crystal & symmetry & functional & Ranganathan–Ostoja-Starzewski anisotropy index \\
\hline
Nd2GaC & C2/m & ML-r2SCAN+rVV10 & 1.63 \\